Machine-learning estimates, not calculations

Cu2SnTe3(010) on top of RbDyO2(10-14) by ML-predicted r2SCAN+rVV10 (remark: this method failed a lab check: work of separation) -> work of separation (WoS) 0.5 J/m2
CoAl(110) on top of BaO2(001) by ML-predicted r2SCAN+rVV10 (remark: this method failed a lab check: work of separation) -> work of separation (WoS) 3.8 J/m2
CaPtO3(001) on top of Sc2O2S(0001) by ML-predicted r2SCAN+rVV10 -> work of separation (WoS) 1.1 J/m2
Na(100) on top of Pt2Ge3(100) by ML-predicted r2SCAN+rVV10 -> work of separation (WoS) 1.4 J/m2
YB-terminated YB2(11−21)/Sb(0001) interface by ML-predicted r2SCAN+rVV10 (remark: this method has passed no lab check, and failed one on pairs that react) -> interfacial cleavage energy 0.9 J/m2
TiGe2(111) on top of Sc5Si3(10-10) by ML-predicted r2SCAN+rVV10 -> work of separation (WoS) 2.6 J/m2
Ni2In3(0001) on top of SnS(100) by ML-predicted r2SCAN+rVV10 (remark: this method failed a lab check: work of separation) -> work of separation (WoS) 0.7 J/m2
NdZn(110) on top of LaMg2(100) by ML-predicted r2SCAN+rVV10 -> work of separation (WoS) 1.9 J/m2
ThGe(100) on top of TaIr3(100) by ML-predicted r2SCAN+rVV10 -> work of separation (WoS) 4.1 J/m2
Pd2B(010) on top of TiN(100) by ML-predicted r2SCAN+rVV10 -> work of separation (WoS) 1.8 J/m2
Ti5Si3(0001) on top of ZrS2(0001) by ML-predicted r2SCAN+rVV10 (remark: this method failed a lab check: work of separation) -> work of separation (WoS) 2.1 J/m2
Nb3Sn(100) on top of MgSc2S4(100) by ML-predicted r2SCAN+rVV10 (remark: this method failed a lab check: work of separation) -> work of separation (WoS) 2.3 J/m2
Th(111) on top of ScCl3(0001) by ML-predicted r2SCAN+rVV10 (remark: this method failed a lab check: work of separation) -> work of separation (WoS) 0.5 J/m2
ScS(100) on top of IrAs3(100) by ML-predicted r2SCAN+rVV10 (remark: this method failed a lab check: work of separation) -> work of separation (WoS) 1.5 J/m2
I4/mmm In(001) on Fm-3m Fe3Al(100) by ML-predicted r2SCAN+rVV10 -> work of separation (WoS) 2.3 J/m2
InSbS3(001) on top of SnO2(101) by ML-predicted r2SCAN+rVV10 -> work of separation (WoS) 0.7 J/m2
LuIr2(111) on top of MgMoN2(0001) by ML-predicted r2SCAN+rVV10 (remark: this method failed a lab check: work of separation) -> work of separation (WoS) 2.5 J/m2
TiB(001) on top of cubic NbN(100) by ML-predicted r2SCAN+rVV10 -> work of separation (WoS) 4.7 J/m2
Ti5Si3(10−10)/Os(0001) interface by ML-predicted r2SCAN+rVV10 (remark: this method has passed no lab check, and failed one on pairs that react) -> interfacial cleavage energy 5.5 J/m2
ScPt(110) on top of Zr3Te(110) by ML-predicted r2SCAN+rVV10 -> work of separation (WoS) 3 J/m2
CaCN2(11-20) on top of RuSb2(010) by ML-predicted r2SCAN+rVV10 -> work of separation (WoS) 0.4 J/m2
Zr-terminated Zr2SnC(0001)/Fe(110) interface by ML-predicted r2SCAN+rVV10 (remark: this method has passed no lab check, and failed one on pairs that react) -> interfacial cleavage energy 4.4 J/m2
MgPd(110) on top of CsN3(112) by ML-predicted r2SCAN+rVV10 (remark: this method failed a lab check: work of separation) -> work of separation (WoS) 0.7 J/m2
YNi2(110) on top of Cu2ZnSiTe4(110) by ML-predicted r2SCAN+rVV10 (remark: this method failed a lab check: work of separation) -> work of separation (WoS) 2.3 J/m2